# Output of a DFT surrogate for real and hypothetical materials

Calculations on amorphous Zn45Mg40Sb15 oxide with ML-DFT (r2SCAN) (remark: a learned potential made the glass) yield a static relative permittivity ε_r of 12.
With ML-DFT (r2SCAN), we obtain for amorphous S-Ge-In (23 at.% Ge and 13 at.% In, balance S) (remark: a learned potential made the glass) a static relative permittivity ε_r of 10.
With ML-DFT (r2SCAN), we obtain for amorphous Zr-Sr-O (cation ratio Zr:Sr = 83:17) (remark: a learned potential made the glass) a static relative permittivity ε_r of 21.
With ML-DFT (r2SCAN), we obtain for amorphous Sb44Ni22Ta34 (remark: a learned potential made the glass) a static relative permittivity ε_r of 21.
With ML-DFT (r2SCAN), we obtain for amorphous Y70Ca30 oxide (remark: a learned potential made the glass) a static relative permittivity ε_r of 17.
Calculations on amorphous silicon tantalum oxide (Si0.53Ta0.47O2.235) with ML-DFT (r2SCAN) (remark: a learned potential made the glass) yield a static relative permittivity ε_r of 9.
With ML-DFT (r2SCAN), we obtain for amorphous Ge14Al13Te65S8 (remark: a learned potential made the glass) a static relative permittivity ε_r of 23.
Calculations on amorphous zirconium niobium oxide (Zr0.54Nb0.46O2.23) with ML-DFT (r2SCAN) (remark: a learned potential made the glass) yield a static relative permittivity ε_r of 23.
Calculations on amorphous Si35.7Al1.9O38.7N23.7 with ML-DFT (r2SCAN) (remark: a learned potential made the glass) yield a static relative permittivity ε_r of 5.7.
Calculations on amorphous Se-As-Te (29 at.% As and 21 at.% Te, balance Se) with ML-DFT (r2SCAN) (remark: a learned potential made the glass) yield a static relative permittivity ε_r of 15.
With ML-DFT (r2SCAN), we obtain for amorphous hafnium aluminum phosphorus oxide (Hf0.62Al0.21P0.17O1.98) (remark: a learned potential made the glass) a static relative permittivity ε_r of 13.
Calculations on amorphous Si73Na14Ba13 oxide with ML-DFT (r2SCAN) (remark: a learned potential made the glass) yield a static relative permittivity ε_r of 6.1.